Estimates, from a fitted model

SrUSi₂O₈ shows an ML-estimated volume per atom of around 14.14 Å³/atom.

PuSe₃ shows an ML-estimated formation enthalpy of around -1.42 eV/atom.